* BaSnO3/Sr0.5Pb0.5SnO3 on LaScO3(001): an ML model of a dielectric-dependent hybrid+SOC (remark: this method failed a lab check) conduction band offset ΔEc (positive if lower in BaSnO3) 0.87 eV
* interface of β-(InxGa1−x)2O3 (x = 0.25) with β-AlGaO3 on a (−201) β-Al0.25Ga1.75O3 substrate: an ML model of a dielectric-dependent hybrid+SOC (remark: this method failed a lab check) conduction band offset ΔEc (positive if lower in β-In0.5Ga1.5O3) 1.08 eV